Approximate values: calculated results with some random noise added.

What does approximate hybrid DFT (HSE06) give for the transition level (3-/-) below Ec of the Al–Mg complex (Al_Zr–Mg_Zr) in m-zirconia (remark: the host may rearrange around Al_Zr–Mg_Zr(-1))? 3.05 eV.
The predicted valence-band offset (bottom layer minus the top layer) for 1L-MoSTe/1L-PtSeTe (remark: this method failed a lab check: barrier for holes), using approximate r2SCAN+rVV10 with HSE06 band edges, is 0.03 eV.
For the solute segregation energy at the strongest trapping site for a solid solution of scandium in nickel at a temperature of 850 K, the approximate DFT (r2SCAN) value is about -1.0 eV.
Turning to tellurium occupying germanium or silicon sites at the interface of silicon grown on (001)-oriented Si0.75Ge0.25 (areal density 1.66 × 10¹⁴ cm⁻²) (remark: the alloy is an ordered stand-in), the approximate hybrid DFT (HSE06) bulk-to-interface segregation energy ΔE_seg (Si0.75Ge0.25 bulk reference) amounts to 0.01 eV.
For Ta on Hf's site next to Y on Hf's site in HfZrO4 (Pc, an ordered alloy), the approximate DFT (r2SCAN) metastable triple acceptor level (3-/2-) above Ev is about 4.03 eV.
Our approximate hybrid DFT (HSE06) estimate of the pair binding energy (Fermi energy at the conduction band edge, energy released on pairing) for the C–Mg complex (C_P–Mg_In) in cubic indium phosphide (F-43m) is about -0.55 eV.
Based on approximate DFT (r2SCAN), the transition level (4-/3-) above Ev for the Mg–vacancy complex (Mg_Si–V_Si) in 4H-silicon carbide (P6_3mc) (remark: Mg_Si–v_Si(-3) can rearrange into a lower defect; Mg_Si–v_Si(-4) may not be converged; Mg_Si–v_Si can rearrange into a lower defect) is estimated at about 3.15 eV.
Here the bulk-to-interface segregation energy ΔE_seg (AlAs bulk reference) for the AlAs/GaAs(001) heterostructure with an interfacial As atom replaced by N (areal density 0.78 × 10¹⁴ cm⁻²) is given by approximate DFT (r2SCAN) as 0.00 eV.
Evaluating the valence-band offset (first layer minus the second layer) for the junction between HgMgSe (Hg content 6.25%) and MgSSe (Se content 68.75%) on a (001) InP substrate with approximate HSE06+SOC gives about 0.4 eV.
The predicted pair binding energy (N_O′ + H_i′ ⇌ (N_O–H_i)′′, energy released on pairing) for the N–H complex (N_O–H_i) in monoclinic zirconia (P2_1/c), using approximate DFT (r2SCAN), is about -0.2 eV.
The approximate r2SCAN (Ansatz, on VASP's structure) prediction for the shift in the Schottky barrier for electrons of P for Si in the film (site 1, with 1 Ni and 3 Si as neighbours) at a contact of amorphous Ni0.50Si0.50 on Si, sample 3 is about -0.20 eV.
As for the Mg–Sr complex (Mg_Hf–Sr_Hf) in ordered Hf0.5Zr0.5O2 (Pc, ordered arrangement of the alloy atoms) (remark: the host may rearrange around Mg_Hf(0)), the pair binding energy (Mg_Hf^× + Sr_Hf^× ⇌ (Mg_Hf–Sr_Hf)^×, energy released on pairing) with approximate PBE0 comes out at 1.61 eV.
Note on the Cl–Re complex (Cl_S–Re_W) in 2H-tungsten disulfide (remark: the donor level of Re_W is probably too deep): pair binding energy (neutral defects, energy released on pairing) with approximate hybrid DFT (HSE06) is about 1.02 eV.
The entry for the junction between β-(Al0.375Ga0.625)2O3 and β-Al0.75In0.5Ga0.75O3 on a (010) β-Ga2O3 substrate records the approximate dielectric-dependent hybrid+SOC conduction-band offset (second layer minus the first layer) as about -0.70 eV.
The conduction-band offset (second layer minus the first layer) that approximate HSE06+SOC assigns to the junction between Ge and AlPSb (Sb content 31.25%) on a (110) Ge substrate (remark: this method failed a lab check: barrier for electrons) is about -0.03 eV.
Using approximate hybrid DFT (HSE06), we find that the bulk-to-interface segregation energy ΔE_seg (GaSb bulk reference) for the InAs/GaSb(001) heterostructure with an interfacial Sb atom replaced by Bi (areal density 1.33 × 10¹⁴ cm⁻²) is 0.1 eV.
We report the approximate hybrid DFT (HSE06) double donor level (+/2+) below Ec for the Si–Si complex (Si_B–Si_B) in zinc blende boron arsenide as -0.1 eV.
Q: What is the approximate DFT (r2SCAN) migration barrier for 3D percolation for V_C-mediated In_C diffusion in diamond-cubic carbon (Fd-3m, doubly negative, unpaired electrons: 1) (remark: r2SCAN's barrier changed by -0.86 eV from the smaller supercell to the larger, so it may not be converged in the cell's size)? A: about 10.06 eV.
